Estimated by a model fitted to DFT

Within ML-predicted r²SCAN+rVV10, titanium disilicide (001) [Cmcm] with a tetragonal HfSiS(001) overlayer is found to have a work of separation of 0.8 J/m². tetragonal tin monoxide (001) with an orthorhombic phosphorus(010) overlayer was studied in ML-predicted r²SCAN+rVV10, where its work of separation equals 0.3 J/m². rhombohedral RbLaO2(0001) with a trigonal platinum diselenide (0001) overlayer was studied in ML-predicted r²SCAN+rVV10 (remark: this method failed a lab check: work of separation), where its work of separation equals 0.4 J/m². Within ML-predicted r²SCAN+rVV10, orthorhombic platinum silicide (011) with a tetragonal MnPd(001) overlayer is found to have a work of separation of 3.2 J/m². α-GaGeTe(0001) with a rhombohedral alumina(0001) overlayer was studied in ML-predicted r²SCAN+rVV10, where its work of separation equals 0.4 J/m². chalcopyrite copper aluminum ditelluride (001) with a tetragonal barium peroxide (001) overlayer was studied in ML-predicted r²SCAN+rVV10, where its work of separation equals 0.5 J/m². Within ML-predicted r²SCAN+rVV10, cubic cobalt disilicide (111) with a β-WP2(021) overlayer is found to have a work of separation of 1.9 J/m². Within ML-predicted r²SCAN+rVV10, P6/mmm HfB2(11-20) on Pm-3m LaMg(100) is found to have a work of separation of 3 J/m². rhombohedral KTbS2(10-14) with a trigonal CaCd2P2(10-11) overlayer was studied in ML-predicted r²SCAN+rVV10, where its work of separation equals 0.7 J/m². a magnesium(0001)/Zr-terminated orthorhombic perovskite-type strontium zirconate (101) stack was studied in ML-predicted r²SCAN+rVV10 (remark: this method failed a lab check: a work of adhesion's change between two substrates), where its work of separation equals 0.9 J/m². Within ML-predicted r²SCAN+rVV10, trigonal zirconium disulfide (0001) with an orthorhombic Na2PtO2(010) overlayer is found to have a work of separation of 0.7 J/m². cubic TmAu(100) with a cubic TiIr3(100) overlayer was studied in ML-predicted r²SCAN+rVV10, where its work of separation equals 4.4 J/m². Pbam Ti9Se2(010) on Fm-3m Rb2O(100) was studied in ML-predicted r²SCAN+rVV10 (remark: this method failed a lab check: work of separation), where its work of separation equals 0.4 J/m². tetragonal praseodymium oxychloride (001) with a tetragonal Ta4N5(100) overlayer was studied in ML-predicted r²SCAN+rVV10 (remark: this method failed a lab check: work of separation), where its work of separation equals 0.7 J/m². Within ML-predicted r²SCAN+rVV10, Fd-3m ScNi2(111) on P4/nmm HfSiS(001) is found to have a work of separation of 1.9 J/m². Within ML-predicted r²SCAN+rVV10, Fmmm Rb2P3(001) on Pa-3 MgSe2(100) is found to have a work of separation of 0.4 J/m².